These calculated values have been blurred a little, so none is exact.

For reference, the approximate r2SCAN+rVV10 separation work for Pm-3m Ti3AlC(100) on I41/a BaWO4(001) (remark: this method failed a lab check: work of separation) is about 2.5 J m-2.
Next is Cu-vacancy-assisted migration of Cu-site W in copper (Fm-3m, fcc), where approximate DFT (r2SCAN) puts the E_form(vacancy) at about 1.02 eV.
Approximate hybrid DFT (HSE06) puts the metastable trap level Et − Ev (3+/2+) for the vacancy-H pair (V_O–H_i) in ferroelectric orthorhombic hafnium oxide at about 3.87 eV.
Entry for the Bi2Se3/SnSe2 vdW heterojunction: approximate r2SCAN+rVV10 with HSE06 band edges electron barrier from SnSe2 into Bi2Se3 = about -0.56 eV.
In the approximate PBE0 description of Na on Ca's site next to interstitial H in CaF2 (Fm-3m), the E_bind (positive = bound) for Na_Ca′ + H_i′ -> (Na_Ca-H_i)′′ is -0.13 eV.
What does approximate DFT (r2SCAN) give for the vacancy–solute binding energy (positive values indicate attraction) of Mn migration by the vacancy mechanism in Rh (Fm-3m, fcc, on Rh's site, paired with a vacancy of Rh)? about -0.03 eV.
Property: trap level Et − Ev (1+/0); system: the vacancy-H pair (V_Si–H_i) in α-quartz silica; approximate PBE0 value: 2.61 eV.
At the approximate DFT (r2SCAN) level, the segregation energy relative to bulk silicon for the Si0.5Ge0.5/Si(111) heterostructure with an interfacial Ge or Si atom replaced by Al (0.65×10¹⁴ cm⁻²) (remark: the alloy is an ordered stand-in) is -0.27 eV.
For the electron barrier from Si0.40625Ge0.59375 into Si0.625Ge0.375 for Si0.40625Ge0.59375/Si0.625Ge0.375, (001) orientation, at the in-plane lattice constant of Ge, the approximate HSE06+SOC value is -0.38 eV.
Approximate DFT (r2SCAN) puts the migration barrier for 3D percolation for Al hopping between interstitial positions in gallium arsenide (F-43m, zinc-blende, +3 charge state) at 1.02 eV.
We consider the junction formed by a layer of Ge on (110)-oriented Si, for which the approximate hybrid DFT (HSE06) hole barrier from Ge into Si is 0.98 eV.
According to approximate DFT (r2SCAN), the free energy of solute segregation to grain boundaries for silver containing dissolved scandium at 550 kelvin equals -0.19 eV.
Density functional theory with approximate DFT (r2SCAN) puts the migration barrier along [0 1 0] for Br migration by the interstitial mechanism in InGaZnO4 (P2/m, ordered crystalline, charge +1) at 1.02 eV.
The trap level Et − Ev (1-/2-) for the Ti-Zn pair (Ti_Al–Zn_Al) in α-alumina (R-3c), according to approximate PBE0, is about 7.54 eV.
For Ag-vacancy-assisted migration of Ag-site Cu in silver (Fm-3m, fcc), the peak energy of the highest guest-atom jump at the approximate DFT (r2SCAN) level of theory is about 0.50 eV.
Using approximate HSE06+SOC, we find that the electron barrier from In0.0625Ga0.9375P into In0.0625Al0.9375P for In0.0625Ga0.9375P/In0.0625Al0.9375P, (001) orientation, at the in-plane lattice constant of GaP is about -0.7 eV.
